Throughout this document, values are a machine-learned model's estimates of what the named functional would produce, not calculations or measurements. Some random noise has been added.

Based on ML-predicted HSE06, the E_bind for neutral defects (energy cost of separating the pair) for the sulfur-hafnium pair (S(Ge)–Hf(i)) in α-germanium is estimated at about 1.94 eV.
We report the ML-predicted HSE06 complex binding energy for neutral defects (energy cost of separating the pair) for Na on Si's site next to Pt on N's site in Si2N2O (Cmc21) as 5.4 eV.
The ML-predicted r2SCAN prediction for the impurity-modified work of separation of Sn(100) in contact with C54-structured TiSi2(001) across an interface containing a sheet density of 2.6e14 chromium atoms per cm² (remark: not checked against measurements) is 1.5 J m⁻².
The predicted total binding energy (energy released on assembling the neutral cluster from isolated neutral defects) for a vacancy whose nearest neighbours include two Ge and two Sb in diamond cubic Si (Fd-3m), using ML-predicted HSE06, is 4.24 eV.
Question: For La(111) on TaB(111) with magnesium at 5.9 atoms per nm² trapped beneath the film (remark: not checked against measurements), what is the relaxed film-substrate work of separation in ML-predicted r2SCAN? Answer: 2.0 J m⁻².
Estimated interstitial binding energy (relative to the existing neutral cluster and a distant neutral interstitial, positive if bound) for one oxygen atom in an interstitial position attached to a vacancy decorated with four Sb on adjacent substitutional sites in Si (ML-predicted HSE06): 0.7 eV.
